# Predictions of a model fitted to DFT for real and hypothetical materials (not calculations)

ML-r2SCAN run on Au3Zr2Sr in R3m, No. 160, neutral gold vacancy defect finished: change in total supercell magnetisation on introducing a vacancy = 0.004 Bohr magnetons
ML-r2SCAN run on Sn4Ag4Pr3 in Immm, No. 71, neutral praseodymium vacancy defect (remark: 4f moments left out) finished: change in total supercell magnetisation on introducing a vacancy = -0.003 Bohr magnetons